Estimated by a model fitted to DFT

According to ML-HSE06, the nearest-neighbour pair of In at a site normally held by Sn and the Ca_Sn substitutional defect in rutile SnO2 (remark: shallow levels aren't counted) has a -2/-3 thermodynamic level (from VBM) of 1.96 eV.
At the ML-estimated HSE06 level, interstitially diffusing Be with charge 0 in silicon shows a diffusion barrier of 0.62 eV.